Surrogate-model predictions

| crystal | symmetry | case | theory | result |
|---|---|---|---|---|
| β-Si3N4 | - | nearest-neighbor V_{N}–O_{i} pair | ML-predicted hybrid DFT (HSE06) | pairing energy (energy cost of separating the pair) for neutral pair from neutral constituents 3.62 eV |
| monoclinic ZrO2 | P21/c | C on O's site next to Na on Zr's site | surrogate hybrid DFT (HSE06) | pairing energy (energy cost of separating the pair) for neutral pair from neutral constituents 8.28 eV |
| alpha-Al2O3 | R-3c | Li on Al's site next to P on O's site | ML-estimated hybrid DFT (HSE06) | pairing energy (energy cost of separating the pair) for neutral pair from neutral constituents 4.67 eV |
| monoclinic HfO2 | - | nearest-neighbor Cu_{i}–H_{i} pair | ML-estimated hybrid DFT (HSE06) | pairing energy (energy cost of separating the pair) for Cu_{i}′ + H_{i}′ ⇌ (Cu_{i}-H_{i})′′ 0.15 eV |
| diamond-cubic Ge | Fd-3m | C on Ge's site next to interstitial Mn | surrogate hybrid DFT (HSE06) | pairing energy (energy cost of separating the pair) for neutral pair from neutral constituents 0.36 eV |
| quartz (SiO2) | P3221, #154 | nearest-neighbor As_{Si}–Na_{i} pair | estimated hybrid DFT (HSE06) | pairing energy (energy cost of separating the pair) for As_{Si}′ + Na_{i}• ⇌ (As_{Si}-Na_{i})× 1.65 eV |
| 2H-MoS2 | - | nearest-neighbor Be_{i}–C_{i} pair | estimated hybrid DFT (HSE06) | pairing energy (energy cost of separating the pair) for Be_{i}•• + C_{i}× ⇌ (Be_{i}-C_{i})•• 1.04 eV |
| cubic Sc2O3 | Ia-3 | W on Sc's site next to interstitial C | ML-hybrid DFT (HSE06) | pairing energy (energy cost of separating the pair) for Fermi energy at mid-gap 0.82 eV |
| C | Fd-3m | B on C's site next to interstitial Cl | ML-predicted hybrid DFT (HSE06) | pairing energy (energy cost of separating the pair) for B_{C}′ + Cl_{i}• ⇌ (B_{C}-Cl_{i})× 2.01 eV |
| 4H-SiC | - | nearest-neighbor Mg_{Si}–Ni_{i} pair | surrogate hybrid DFT (HSE06) | pairing energy (energy cost of separating the pair) for neutral pair from neutral constituents 2.37 eV |
| zinc-blende GaAs | F-43m | C on As's site next to interstitial vanadium (V, which isn't a vacancy) | ML-predicted hybrid DFT (HSE06) | pairing energy (energy cost of separating the pair) for C_{As}′ + vanadium_{i}• ⇌ (C_{As}-vanadium_{i})× 0.55 eV |
| ZnGaInO4 | P2/m, #10 | nearest-neighbor Na_{Zn}–V_{O} pair, chemically ordered alloy | surrogate hybrid DFT (HSE06) | pairing energy (energy cost of separating the pair) for Na_{Zn}′ + V_{O}•• ⇌ (Na_{Zn}-V_{O})• 0.87 eV |
| HfSiO4 | I41/amd, #141 | nearest-neighbor Sc_{Hf}–V_{Hf} pair | ML-estimated hybrid DFT (HSE06) | pairing energy (energy cost of separating the pair) for neutral pair from neutral constituents 0.86 eV |
| beta-Ga2O3 | C2/m, #12 | nearest-neighbor Be_{Ga}–Na_{i} pair | ML-hybrid DFT (HSE06) | pairing energy (energy cost of separating the pair) for Fermi level at the host's own trapped hole's level 0.16 eV |
| MgO | Fm-3m | Ge on Mg's site next to Sc on Mg's site | surrogate hybrid DFT (HSE06) | pairing energy (energy cost of separating the pair) for Ge_{Mg}•• + Sc_{Mg}• ⇌ (Ge_{Mg}-Sc_{Mg})••• -0.77 eV |
| wurtzite GaN | P63mc, #186 | nearest-neighbor O_{N}–Fe_{i} pair | ML-hybrid DFT (HSE06) | pairing energy (energy cost of separating the pair) for neutral pair from neutral constituents 0.14 eV |
| zinc-blende InP | F-43m, #216 | nearest-neighbor Ta_{In}–H_{i} pair | estimated hybrid DFT (HSE06) | pairing energy (energy cost of separating the pair) for Ta_{In}•• + H_{i}• ⇌ (Ta_{In}-H_{i})••• -0.53 eV |
| B4 ZnO | - | nearest-neighbor Be_{Zn}–Hf_{Zn} pair | estimated hybrid DFT (HSE06) | pairing energy (energy cost of separating the pair) for Be_{Zn}× + Hf_{Zn}•• ⇌ (Be_{Zn}-Hf_{Zn})•• 0.16 eV |
| ZrHfO4 | Pc, #7 | nearest-neighbor As_{O}–V_{Hf} pair, chemically ordered alloy | surrogate hybrid DFT (HSE06) | pairing energy (energy cost of separating the pair) for As_{O}• + V_{Hf}′′′′ ⇌ (As_{O}-V_{Hf})′′′ 2.76 eV |
| cubic In2O3 | - | nearest-neighbor Fe_{In}–Ta_{In} pair | ML-predicted hybrid DFT (HSE06) | pairing energy (energy cost of separating the pair) for Fe_{In}′ + Ta_{In}•• ⇌ (Fe_{In}-Ta_{In})• 0.99 eV |
| rutile SnO2 | - | nearest-neighbor Y_{Sn}–Co_{i} pair | ML-estimated hybrid DFT (HSE06) | pairing energy (energy cost of separating the pair) for Y_{Sn}′ + Co_{i}• ⇌ (Y_{Sn}-Co_{i})× 0.79 eV |
| diamond cubic Si | - | nearest-neighbor Cl_{i}–Cu_{i} pair | surrogate hybrid DFT (HSE06) | pairing energy (energy cost of separating the pair) for Cl_{i}• + Cu_{i}× ⇌ (Cl_{i}-Cu_{i})• 0.51 eV |
| Cu2O | Pn-3m | Nb on Cu's site next to Re on Cu's site | ML-predicted hybrid DFT (HSE06) | pairing energy (energy cost of separating the pair) for neutral pair from neutral constituents 0.01 eV |
| cubic GaP | - | nearest-neighbor Se_{P}–Te_{P} pair | ML-estimated hybrid DFT (HSE06) | pairing energy (energy cost of separating the pair) for neutral pair from neutral constituents -0.37 eV |
| wurtzite AlN | P63mc | interstitial Li next to interstitial Na | ML-estimated hybrid DFT (HSE06) | pairing energy (energy cost of separating the pair) for Li_{i}• + Na_{i}• ⇌ (Li_{i}-Na_{i})•• -0.33 eV |
| sinoite (Si2N2O) | - | nearest-neighbor O_{N}–Sn_{Si} pair | surrogate hybrid DFT (HSE06) | pairing energy (energy cost of separating the pair) for O_{N}′ + Sn_{Si}′′ ⇌ (O_{N}-Sn_{Si})′′′ 0.46 eV |
| bromellite (BeO) | - | nearest-neighbor Y_{Be}–Fe_{i} pair | ML-predicted hybrid DFT (HSE06) | pairing energy (energy cost of separating the pair) for Fermi energy at the conduction band edge 1.25 eV |
| rutile GeO2 | P42/mnm, #136 | nearest-neighbor In_{Ge}–Sr_{Ge} pair | ML-hybrid DFT (HSE06) | pairing energy (energy cost of separating the pair) for In_{Ge}′ + Sr_{Ge}• ⇌ (In_{Ge}-Sr_{Ge})× 0.71 eV |
| rutile TiO2 | P42/mnm | Br on O's site next to Li on Ti's site | ML-predicted hybrid DFT (HSE06) | pairing energy (energy cost of separating the pair) for Br_{O}• + Li_{Ti}′′′ ⇌ (Br_{O}-Li_{Ti})′′ 0.6 eV |
| zinc-blende BAs | - | nearest-neighbor Be_{B}–Ti_{B} pair | estimated hybrid DFT (HSE06) | pairing energy (energy cost of separating the pair) for Fermi energy at the valence band edge 0.58 eV |
| zinc-blende AlAs | - | nearest-neighbor Cd_{Al}–O_{i} pair | surrogate hybrid DFT (HSE06) | pairing energy (energy cost of separating the pair) for neutral pair from neutral constituents -0.03 eV |
| ZnTe | F-43m | Cd on Zn's site next to interstitial Cu | ML-hybrid DFT (HSE06) | pairing energy (energy cost of separating the pair) for Cd_{Zn}× + Cu_{i}• ⇌ (Cd_{Zn}-Cu_{i})• 0.14 eV |